Estimates for ideal, clean interfaces

{"compound": "graphite-structured C(0001)–Tl(0001) interface", "method": "ML-r2SCAN+rVV10", "remark": "this method failed its lab check", "ideal work of separation (W_sep) [J/m^2]": 0.41}
{"compound": "P-Ti₃AlC(100) with a face-centered cubic Ac(100) overlayer", "method": "ML-r2SCAN+rVV10", "separation work [J/m^2]": 2.2}
{"compound": "Pa-3 CuS2(100) on P63/mmc CuAlO2(10-10)", "method": "ML-r2SCAN+rVV10", "remark": "this method failed a lab check: work of separation", "separation work [J/m^2]": 0.39}
{"compound": "Bi₂O₃(−101)–Fe(110) interface", "method": "ML-r2SCAN+rVV10", "remark": "this method failed a lab check: a work of adhesion's change between two substrates", "ideal work of separation (W_sep) [J/m^2]": 1.72}
{"compound": "4H SiC(10-10) with an orthorhombic WTe₂(001) overlayer", "method": "ML-r2SCAN+rVV10", "remark": "this method failed a lab check: work of separation", "separation work [J/m^2]": 0.53}
{"compound": "A15 Nb₃Au(100) with a hexagonal Cd(0001) overlayer", "method": "ML-r2SCAN+rVV10", "separation work [J/m^2]": 2.4}
{"compound": "tetragonal BaMoO₄(112) with a body-centered cubic Mo(110) overlayer", "method": "ML-r2SCAN+rVV10", "remark": "this method failed a lab check: work of separation", "separation work [J/m^2]": 1.27}
{"compound": "bct In(101) with an α-Ga(111) overlayer", "method": "ML-r2SCAN+rVV10", "separation work [J/m^2]": 1.21}
{"compound": "P42/mnm MoO2(100) on R-3c IrF3(0001)", "method": "ML-r2SCAN+rVV10", "remark": "this method failed a lab check: work of separation", "separation work [J/m^2]": 1.43}
{"compound": "zircon-type HfSiO₄(100) with a tetragonal CuInSe₂(101) overlayer", "method": "ML-r2SCAN+rVV10", "separation work [J/m^2]": 0.37}
{"compound": "hexagonal ScAl₃C₃(0001) with an orthorhombic Sr₂PdO₃(001) overlayer", "method": "ML-r2SCAN+rVV10", "separation work [J/m^2]": 1.74}
{"compound": "I4/mcm Ta2Si(101) on Fm-3m Yb(111)", "method": "ML-r2SCAN+rVV10", "separation work [J/m^2]": 2.31}
{"compound": "B2 TlCl(110) with a tetragonal Sn(100) overlayer", "method": "ML-r2SCAN+rVV10", "remark": "this method failed a lab check: work of separation", "separation work [J/m^2]": 0.41}
{"compound": "monoclinic TaS₃(10-1) with a tetragonal Ti₂N(110) overlayer", "method": "ML-r2SCAN+rVV10", "separation work [J/m^2]": 3.66}
{"compound": "cubic CaS(100) with a tetragonal SrO₂(001) overlayer", "method": "ML-r2SCAN+rVV10", "separation work [J/m^2]": 0.45}
{"compound": "cubic Cs₂TeCl₆(110) with a tetragonal PbTiO₃(100) overlayer", "method": "ML-r2SCAN+rVV10", "separation work [J/m^2]": 0.31}
{"compound": "tetragonal ZrH₂(112) with a cubic Sr₃SnO(100) overlayer", "method": "ML-r2SCAN+rVV10", "separation work [J/m^2]": 1.91}
{"compound": "hexagonal Zr₅Al₃C(0001) with a tetragonal Ta₂Ni(110) overlayer", "method": "ML-r2SCAN+rVV10", "separation work [J/m^2]": 5.07}
{"compound": "cubic CuCl(110) with a rhombohedral Bi₂Te₃(0001) overlayer", "method": "ML-r2SCAN+rVV10", "separation work [J/m^2]": 0.27}
{"compound": "cubic LaH₂(111) with a face-centered cubic Pd(100) overlayer", "method": "ML-r2SCAN+rVV10", "separation work [J/m^2]": 3.48}
{"compound": "NiAs-type RhTe(10-10) with an orthorhombic LaRh(010) overlayer", "method": "ML-r2SCAN+rVV10", "separation work [J/m^2]": 1.72}
{"compound": "tetragonal MoSi₂(101) with a body-centered cubic Nb(110) overlayer", "method": "ML-r2SCAN+rVV10", "separation work [J/m^2]": 4.28}
{"compound": "Pm-3m Ti3InN(100) on Fm-3m NbN(100)", "method": "ML-r2SCAN+rVV10", "separation work [J/m^2]": 2.95}
{"compound": "F-43m GaAs(111)B on F-43m ZnSe(111)B", "method": "ML-r2SCAN+rVV10", "separation work [J/m^2]": 1.05}